Machine-learning estimates, not calculations

Calculations on I4/mmm NbGa3(001) on Pm-3n W(100) with ML-estimated r2SCAN+rVV10 yield a work of separation per unit area of 4.66 J/m2.

With ML-estimated r2SCAN+rVV10, we obtain for a Fm-3m CoSi2 (111)/P6_3/mmc Ru (10-11) junction a work of separation per unit area of 4.56 J/m2.

Calculations on I4/mmm TiAl3(101) on Im-3m Mo(111) with ML-estimated r2SCAN+rVV10 yield a work of separation per unit area of 4.41 J/m2.

With ML-estimated r2SCAN+rVV10, we obtain for an I-4 Ni3P (101)/I4/mcm CuAl2 (110) junction a work of separation per unit area of 3.42 J/m2.

Calculations on Pm-3m NbIr3(100) on I4/mmm Sr2ZnN2(001) with ML-estimated r2SCAN+rVV10 (remark: this method failed a lab check: work of separation) yield a work of separation per unit area of 3.23 J/m2.

With ML-estimated r2SCAN+rVV10, we obtain for a R-3m HgIn (11-20)/P4/mmm CoPt (101) junction a work of separation per unit area of 2.26 J/m2.

With ML-estimated r2SCAN+rVV10, we obtain for a P4/mmm MnGa (001)/P6/mmm YGa2 (11-20) junction a work of separation per unit area of 2.9 J/m2.

With ML-estimated r2SCAN+rVV10, we obtain for a Pm-3m CoAl (110)/Pm-3m FeNi3 (100) junction a work of separation per unit area of 4.51 J/m2.